ordered AlSb0.5As0.5 in I-42d / ML-r2SCAN+rVV10 and r2SCAN / maximum energy harvesting figure of merit: 0.06 GPa
InCoTi(PO4)3 in R3c / ML-r2SCAN+U and HSE06 / maximum energy harvesting figure of merit: 0.04 GPa
Ag2CuAsS4 in Pmn21 / ML-r2SCAN+rVV10 and r2SCAN / maximum energy harvesting figure of merit: 1.82 GPa
PbAl2O4 in Pna21 / ML-DFT-r2SCAN / maximum energy harvesting figure of merit: 4.80 GPa
SmGaS3 in Pna21 / ML-DFT-r2SCAN / maximum energy harvesting figure of merit: 0.69 GPa
Fr2SiF6 in P63mc / ML-DFT-r2SCAN / maximum energy harvesting figure of merit: 0.00 GPa
Mn4Ge2H4SeS9 in Pmn21 / ML-r2SCAN and PBEsol+U / maximum energy harvesting figure of merit: 0.33 GPa
Zn3CoF8 in P1 / ML-r2SCAN+U and HSE06 / maximum energy harvesting figure of merit: 0.69 GPa
Ag2InBS4 in I-4 / ML-DFT-r2SCAN / maximum energy harvesting figure of merit: 3.66 GPa
BeHgSi2As4 in I-4 / ML-DFT-r2SCAN / maximum energy harvesting figure of merit: 0.21 GPa
Nd3MnNaO7 in P63mc / ML-r2SCAN and HSE06 / maximum energy harvesting figure of merit: 1.06 GPa
Na2HgSnS4 in I-4 / ML-DFT-r2SCAN / maximum energy harvesting figure of merit: 11.53 GPa